Surrogate-model predictions for possibly hypothetical materials (not first-principles results).

hexagonal MnAs(10$\bar{1}$0) covered by cubic NbO(100) by ML-r2SCAN+rVV10 (remark: this method failed a lab check) → work of separation 2.68 J/m2
orthorhombic TiGe$_{2}$(010) covered by monoclinic HfTe$_{3}$(001) by ML-r2SCAN+rVV10 (remark: this method failed a lab check) → work of separation 0.65 J/m2
P-6m2 MoP(10-11) on Pnma BiCuS2(001) by ML-r2SCAN+rVV10 (remark: this method failed a lab check) → work of separation 1.78 J/m2
orthorhombic Ta$_{3}$I$_{7}$(110) covered by tetragonal Sr$_{4}$P$_{2}$O(001) by ML-r2SCAN+rVV10 (remark: this method failed a lab check) → work of separation 0.37 J/m2
tetragonal Cu$_{2}$HgGeS$_{4}$(001) covered by hexagonal Pt$_{2}$Si$_{3}$(0001) by ML-r2SCAN+rVV10 (remark: this method failed a lab check) → work of separation 1.42 J/m2
P-3m1 Ti2O(01-11) on P-3m1 Ta2C(0001) by ML-r2SCAN+rVV10 (remark: this method failed a lab check) → work of separation 4.01 J/m2
anti-Ruddlesden-Popper Ca$_{4}$P$_{2}$O(001) covered by tetragonal YSi$_{2}$(001) by ML-r2SCAN+rVV10 (remark: this method failed a lab check) → work of separation 0.98 J/m2
Fm-3m ThO2(110) on 4H SiC(10-10) by ML-r2SCAN+rVV10 (remark: this method failed a lab check) → work of separation 2.03 J/m2
P4/nmm CaHBr(001) on Pnma LaInO3(001), fit 2 by ML-r2SCAN+rVV10 (remark: this method failed a lab check) → work of separation 0.35 J/m2
D03 Fe$_{3}$Si(100) covered by rock-salt ThP(100) by ML-r2SCAN+rVV10 (remark: this method failed a lab check) → work of separation 2.81 J/m2
hexagonal Pd$_{2}$Si(0001) covered by cubic TaN(100) by ML-r2SCAN+rVV10 (remark: this method failed a lab check) → work of separation 2.36 J/m2
tetragonal BiOF(001) covered by cubic LaSn$_{3}$(100) by ML-r2SCAN+rVV10 (remark: this method failed a lab check) → work of separation 0.82 J/m2
hexagonal ZnO(11$\bar{2}$0) covered by tetragonal LaOBr(001) by ML-r2SCAN+rVV10 (remark: this method failed a lab check) → work of separation 0.52 J/m2
monoclinic HfO$_{2}$(10$\bar{1}$) covered by tetragonal ZrH$_{2}$(112), fit 2 by ML-r2SCAN+rVV10 (remark: this method failed a lab check) → work of separation 1.84 J/m2
cuprite Cu$_{2}$O(110) covered by cubic ScB$_{12}$(111) by ML-r2SCAN+rVV10 (remark: this method failed a lab check) → work of separation 2.66 J/m2
cubic ZnSe(110) covered by orthorhombic MoP$_{2}$(010) by ML-r2SCAN+rVV10 (remark: this method failed a lab check) → work of separation 0.51 J/m2
NaCl-type LiH(100) covered by rhombohedral CdCN$_{2}$(01$\bar{1}$2) by ML-r2SCAN+rVV10 (remark: this method failed a lab check) → work of separation 0.57 J/m2
P-3m1 CaI2(0001) on P63mc CdBr2(0001) [4H polytype], fit 2 by ML-r2SCAN+rVV10 (remark: this method failed a lab check) → work of separation 0.16 J/m2
trigonal MgO$_{2}$H$_{2}$(0001) covered by chalcopyrite-type CuPN$_{2}$(100) by ML-r2SCAN+rVV10 (remark: this method failed a lab check) → work of separation 0.55 J/m2
antiperovskite K$_{3}$OI(100) covered by spinel MgIn$_{2}$S$_{4}$(100), fit 2 by ML-r2SCAN+rVV10 (remark: this method failed a lab check) → work of separation 1.24 J/m2
tetragonal Ba$_{2}$ZnN$_{2}$(001) covered by SiC(100) [F$\bar{4}$3m] by ML-r2SCAN+rVV10 (remark: this method failed a lab check) → work of separation 1.97 J/m2
cubic YNiBi(100) covered by chalcopyrite CuAlTe$_{2}$(110) by ML-r2SCAN+rVV10 (remark: this method failed a lab check) → work of separation 1.27 J/m2
Fd-3m La2Hf2O7(110) on P212121 Ag2GeO3(001) by ML-r2SCAN+rVV10 (remark: this method failed a lab check) → work of separation 1.19 J/m2
Fm-3m Au(111) on Pnnm FeAs2(101) by ML-r2SCAN+rVV10 (remark: this method failed a lab check) → work of separation 2.04 J/m2